Machine-learning estimates, not calculations

ML-HSE06 run on SiC, La(C) diffusing via V(C) with charge +3, 3C finished: migration enthalpy = 6.15 eV